Surrogate-model predictions

[surrogate r2SCAN+rVV10] Sn(100) on CaTiO3(100) (orthorhombic perovskite structure) (remark: this method failed a lab check: a work of adhesion's change between two substrates): work of interfacial separation per unit area = 0.6 J m-2
[surrogate r2SCAN+rVV10] Pm-3m LaZn(100) on P-43m Cu3NbSe4(100) (remark: this method failed a lab check: work of separation): interface separation energy = 1.9 J m-2